# Output of a DFT surrogate for real and hypothetical materials (not simulated directly)

With ML-r²SCAN with HSE06 band edges, we obtain for a film of YCu5 on 3C-SiC(110) (remark: this method failed a lab check) a Schottky barrier height for electrons of 0.67 eV.
Calculations on triclinic WRh6O12 [P1] with ML-r2SCAN meta-GGA yield a directionally averaged lattice thermal conductivity κl at 300 K for a monoisotopic composition (Peierls–Boltzmann equation, r2SCAN) of 19.0 W m⁻¹ K⁻¹.
With ML-r²SCAN+rVV10 with HSE06 band edges, we obtain for R-3 Y6WO12(01-12) with a P-3m1 Ag2F(10-10) overlayer (remark: this method failed a lab check) a Schottky barrier height for electrons of 1.99 eV.
Calculations on a substitutional I impurity at the Te site in tetragonal TlMg2AgTe4 [I-42m] with ML-r²SCAN+rVV10 with HSE06 band edges (remark: further charges may be stable) yield a trap level Et − Ev (0/+1) of 1.23 eV.
With ML-r²SCAN+rVV10, we obtain for the tetragonal Bi2GaCd(101) surface [I-42d] an E_surf of 0.45 J/m².
With ML-r²SCAN+rVV10 with HSE06 band edges, we obtain for a substitutional Np impurity at the Cd site in tetragonal Zn2CdGeAs2S2 [I-4m2] (in the growth limit that most favours this defect) (remark: further charges may be stable) an energy of defect formation with the Fermi level at the gap centre of 1.51 eV.
With ML-r²SCAN+rVV10, we obtain for Ge-Hf-Nb-O glass (cation ratio Ge:Hf:Nb = 81:14:5) (remark: a learned potential made the glass) an E_form of -2.04 eV per atom.
With ML-HSE06 hybrid DFT, we obtain for Rb on Se's site in Rb2NiSe3 [Pnma] (remark: further charges may be stable) a trap level Et − Ev (0/+1) of 0.65 eV.
With ML-r²SCAN+rVV10, we obtain for the trigonal Ti3TeO5(0001) surface [P3m1] an E_surf of 0.16 J/m².
Calculations on C2221 BaNb2O6(001) on an I-42d CuInS2(101) substrate with ML-r²SCAN+rVV10 with HSE06 band edges yield a barrier height for holes going from the film to the substrate of -2.84 eV.
With ML-HSE06 hybrid DFT, we obtain for MgTe2O5 [Pbcn] a high-frequency dielectric constant ε∞ of 3.98.
With ML-r2SCAN meta-GGA, we obtain for triclinic C27H41NO8S [P1] a predicted energy gap of 3.96 eV.
With ML-r²SCAN+U, we obtain for Ba3NiSb2O9 [P63/mmc] a shear modulus G of 56 GPa.
With ML-r2SCAN meta-GGA, we obtain for orthorhombic Mn3RaN5 [Cmm2] a predicted energy gap of 0.00 eV.
With ML-r²SCAN+rVV10, we obtain for Cu(111) deposited on anti-anatase-type Mo2N(001) (remark: this method failed a lab check) a work of separation W_sep of 3.02 J/m².
With ML-r2SCAN meta-GGA, we obtain for the tetragonal W2Co5(211) surface [I4/mmm] an E_surf of 2.90 J/m².
Calculations on largely disordered La3Cu on amorphous Al2O3 with ML-r2SCAN meta-GGA (remark: a learned potential made the glass; this method failed a lab check) yield an EWF of 3.31 eV.
With ML-r²SCAN+rVV10, we obtain for Se-S-In-Bi glass (22 at.% S, 15 at.% In and 5 at.% Bi, balance Se) (remark: a learned potential made the glass) a Young's modulus of 19.9 GPa.
With ML-r²SCAN+rVV10 with HSE06 band edges, we obtain for Ir(001) on B2O3(01−11) (trigonal boria structure) a Schottky barrier height for electrons of 4.08 eV.
With ML-r²SCAN+rVV10, we obtain for the tetragonal Y2Cd2K(116) surface [I4/mmm] a workfunction of 2.92 eV.
Calculations on amorphous Ag43Si31Sn26 oxide with ML-r²SCAN+rVV10 (remark: a learned potential made the glass) yield a ρ of 5.54 g/cm3.
Calculations on monoclinic Ta2S9 [C2/c] with ML-r²SCAN+rVV10 yield an effective mass of holes of 2.83 m₀.
With ML-r2SCAN meta-GGA, we obtain for the (010) face of orthorhombic MoO2Cl2 (molybdenum dichloride dioxide) [Fmm2] an E_surf of 0.03 J/m².
With ML-r2SCAN meta-GGA, we obtain for the (100) surface of La4Al3CrTe4O24 [P1] (from the bulk band edges) an ionisation energy of 5.63 eV.